formula	symmetry	system	method	remark	result
CaIr5P2	Immm, no. 71	-	ML-r2SCAN	-	average interband dielectric loss factor ε″ over the 800–2500 nm band 31.0
Nb3V5Ir4Si8	Pm, no. 6	-	ML-r2SCAN	-	cohesive energy with SOC 5.95 eV per atom
Ag(111)/CaMoO4(112) interface	-	-	ML-r²SCAN+rVV10	this method failed a lab check	contact angle (CA) 124 °
Rb2LiAlP2	Ibam	(110) surface	ML-r²SCAN+rVV10	-	estimated electronic band gap of the surface 1.58 eV
BaAgLaSe2S	Cmcm, no. 63	-	ML-r2SCAN	-	hole Fröhlich parameter α_h 1.96
La3Pt2Ge3	Cmcm	-	ML-r2SCAN	-	hyperbolic window width 0.000 eV
Cs12Os12O41	Imm2	neutral O vacancy	ML-r2SCAN	-	change in net magnetic moment per vacancy 0.027 μ_B
Si4GeTe6	Cc, no. 9	-	ML-r²SCAN+rVV10 shifted to the HSE06 gap	-	static refractive index n(0) 3.27
Sc4SbTeSe2	P2/m	-	ML-r2SCAN	-	Poisson ratio 0.256
Ag5Ir3Au6	R3m	-	ML-r2SCAN	-	imaginary part of the dielectric function at 633 nm 18.3
Ag3InHfO5	P-31m, no. 162	-	ML-r2SCAN	-	Poisson ratio 0.394
CuPtCoSe4	Imma, no. 74	-	ML-r2SCAN	-	transport spin polarisation 54 %
CdP2O6	C2/c, no. 15	-	ML-r2SCAN	-	elastic modulus (E) 60 GPa
Li2FeSbO6	P21/c, no. 14	-	ML-r²SCAN+U	-	estimated slope of the minimum direct gap vs. ln(V/V_0) -2.43 eV
NdAuIn	Pnma, no. 62	-	ML-r2SCAN	-	light transmittance τ_v of a 10 nm layer 31.1 %
NaBeP	P-6m2, no. 187	-	ML-r²SCAN+rVV10 shifted to the HSE06 gap	-	η_max of an ideal 0.5 μm thick solar cell (direct transitions only) 5.6 %